Surrogate-model predictions

| crystal | case | functional | remark | result |
|---|---|---|---|---|
| beta-silicon nitride | Al_Si-Beᵢ associate | ML-HSE | shallow levels aren't counted | transition level above valence band (+1/-1) 4.09 eV |
| rock-salt magnesium oxide | Fe_Mg-S_O associate | surrogate HSE | shallow levels aren't counted | transition level above valence band (0/-1) 5.93 eV |
| baddeleyite-type hafnia | Mn_Hf-W_Hf associate | ML-estimated HSE | shallow levels aren't counted | transition level above valence band (-3/-4) 5.57 eV |
| silicon-I | Ag_Si-Cᵢ associate | ML-estimated HSE | shallow levels aren't counted | transition level above valence band (+1/0) 0.27 eV |